Estimates for ideal, clean interfaces

ML-estimated r2SCAN+rVV10 predicts that Pm-3m TiRe(100) on Pnma NdBO3(101) (remark: this method failed a lab check: work of separation) has a W_sep of 1.49 J/m2.

ML-estimated r2SCAN+rVV10 gives the CoSi2(110)/CdF2(111) interface (remark: this method failed a lab check: work of separation) a W_sep of 0.92 J/m2.